Task: estimate the ML-r2SCAN+rVV10 with HSE06 band edges result for TiTe₂(0001)/BAs(110) (remark: this method failed a lab check).
Answer: n-type SBH 1.3 eV